Read every value below as a machine-learned estimate of what the stated method would give, not as a calculation or measurement. Some random noise has been added.

The surrogate HSE06 hybrid DFT functional places the association energy for neutral defects (positive means attraction) for a defect pair of Zn in an interstitial position and C in an interstitial position (Zn_{i}–C_{i}) in InP at 2.2 eV.
Turning to Ru on Ti's site next to interstitial Zr in anatase TiO2 (I41/amd), the surrogate HSE06 hybrid DFT binding energy for neutral pair from neutral constituents (> 0 is attractive) amounts to 3.9 eV.
Modelling arsenic replacing oxygen complexed with zirconium at an interstitial site in θ-aluminum oxide (#12) with surrogate HSE06 hybrid DFT, one finds that the binding energy E_b for neutral defects (energy released on pairing) is about 5.6 eV.
Checked the surrogate HSE06 hybrid DFT binding energy (positive if they attract) (between neutral defects) for Cl on N's site next to Mg on B's site in h-BN (P63/mmc) and got 7.77 eV.
Surrogate HSE06 hybrid DFT predicts the association energy (positive if bound) for neutral pair from neutral constituents for P on O's site next to interstitial Fe in MgO (Fm-3m) to be 5.6 eV.
For a vacancy of Se next to interstitial Zn in zinc-blende ZnSe (F-43m), surrogate HSE06 hybrid DFT gives the binding energy (positive if they attract) (between neutral defects) as about 2.68 eV.
Question: For an arsenic–oxygen defect pair (As_P–O_i) in ZB indium phosphide, what is the association energy for neutral defects (isolated defects minus complex) in surrogate HSE06 hybrid DFT? Answer: 0.8 eV.
The surrogate HSE06 hybrid DFT prediction for the E<sub>b</sub> (isolated defects minus complex) for neutral defects of the (B<sub>i</sub>–Ta<sub>i</sub>) defect complex in wurtzite ZnO is 1.3 eV.
For the (Ru(i)–Li(i)) defect complex in anatase (titanium dioxide), we find the surrogate HSE06 hybrid DFT binding energy E_b (neutral defects, positive if bound) to be 0.7 eV.
Within the surrogate HSE06 hybrid DFT approximation, the E_b for neutral pair from neutral constituents (energy released on pairing) for the Ag–C complex (Ag_Ga–C_N) in wurtzite gallium(III) nitride (P63mc, hexagonal) takes the value about 0.92 eV.
Note on a vacancy on the Zr sublattice next to a Pt interstitial in monoclinic ordered Hf0.5Zr0.5O2 (Pc, #7, alloy in an ordered configuration): complex binding energy for neutral pair from neutral constituents (energy cost of separating the pair) with surrogate HSE06 hybrid DFT is 10.0 eV.
Checked the surrogate HSE06 hybrid DFT binding energy (neutral defects, > 0 is attractive) for a pair made of a substitutional Be impurity and the Pd interstitial in diamond (C) and got 9.4 eV.
For the E_bind for neutral pair from neutral constituents (positive = bound) for a B_W-Cr_W pair in tungstenite (tungsten disulfide) (#194), the surrogate HSE06 hybrid DFT value is 0.6 eV.
The surrogate HSE06 hybrid DFT data give the complex binding energy (> 0 is attractive) for neutral pair from neutral constituents for Br_O-P_O in o-hafnium oxide (Pca2_1, #29) as about 3.04 eV.
For a nearest-neighbor Hf$_\text{i}$–O$_\text{i}$ pair in bixbyite indium oxide (Ia$\bar{3}$, #206), we find the surrogate HSE06 hybrid DFT pairing energy (positive = bound) for neutral pair from neutral constituents to be 4.0 eV.
